Surrogate-model predictions for known or invented materials (not first-principles results):

Compound	Symmetry	System	Method	Lattice thermal diffusivity α_L [mm²/s]
Gd₂O₅Zn₂	Pm	at 300 kelvin	ML-DFT-r2SCAN	1.39
AsNi₂O₆Sc	R3	at 300 kelvin	ML-r²SCAN+U	4.4
KHHfO3	P-1	at 300 K	ML-DFT-r2SCAN	1.18
Co₄Gd₂O₁₈Si₃Sr₄	Ia3̄d	at 300 kelvin	ML-r²SCAN+U	0.93
Cl₄K₂Se	P4/mmm	at 300 kelvin	ML-r²SCAN+rVV10	0.67
As₂Ge₂S₇	Pna2₁	at 300 kelvin	ML-r²SCAN+rVV10	0.58
CdCe₂MnO₆	P2₁/c	at 300 kelvin	ML-r²SCAN+U	1.20
Mg3Ta2O8	Cmce	at 300 K	ML-DFT-r2SCAN	3.32
Br₁₀La₆Pd	P1̄	at 300 kelvin	ML-r²SCAN+rVV10	0.62
ordered Na₀.₅Li₀.₅VF₆	R3̄	at 300 kelvin	ML-r²SCAN+U	0.41
KS₂Sm	R3̄m	at 300 kelvin	ML-r²SCAN+rVV10	3.24
K₂Li₂S₄U	C2/m	at 300 kelvin	ML-r²SCAN+rVV10	1.61